Estimates, from a fitted model

Parameter used for InP0.76Sb0.24 — ML-estimated band gap: 1.25 electron volts

The ML-estimated lattice parameter a of GdO2 (Fm-3m, No. 225) is of order 7.5 Å.

Here we consider La3AsS4.99Se0.01Br2, which has an ML-estimated band-gap energy of 3.0 eV.

Datasheet — AlLi2 (Cmcm, No. 63)
ML-estimated formation energy ........ 0.05 eV per atom

Caption: Tl10Hg2Sb4Te13 unit cell. ML-estimated band gap: 1.1 eV.

Working with SbSF? Remember its ML-estimated band gap is 2.46 eV.

The room-temperature ML-estimated melting temperature T_m in CsBr0.57I0.43 is 847 kelvins.

Note that the room-temperature ML-estimated maximum zone-centre phonon frequency of Nd0.85Pr0.15Al3B4O12 is 1371 cm⁻¹.